ML-r2SCAN+rVV10 gives the (11-20) surface of Ti6TeN [R3m] a WF of 3.59 eV.

ML-r2SCAN predicts that the (201) surface of Fe2Cu2Bi [P4/mbm] has a WF of 4.29 eV.

ML-r2SCAN predicts that amorphous iron-zirconium-boron (76 at.% Fe, 11 at.% Zr and 13 at.% B) (remark: a learned potential made the glass; the modulus is about 15% above a fully relaxed glass's) has a Young's modulus of elasticity of 140 GPa.

ML-r2SCAN gives Ge2Bi5 [Imma] a predicted Eg of 0.00 eV.